Approximate values from a learned model for materials that may not exist.

MgSe/GaAs1−xSbx (x = 0.0625) grown on GaSb(001) by ML-HSE06 with spin–orbit coupling (remark: this method failed a lab check) → hole barrier from the first layer into the second layer -1.96 eV
Rh2Cs3Se4 in C2/c, monoclinic, vacant Cs site by ML-r2SCAN with HSE06 band edges (remark: further charges may be stable) → ε(−/0) − Ev 0.43 eV